Estimated by a model fitted to DFT

* cubic NdCd(100)/orthorhombic Gd3NbO7(010) junction: ML-r2SCAN+rVV10 (remark: this method failed a lab check: work of separation) separation work 1.83 J m-2
* cubic Pd3Sn(110)/cubic SrTiO3(100) junction: ML-r2SCAN+rVV10 (remark: this method failed a lab check: work of separation) separation work 1.48 J m-2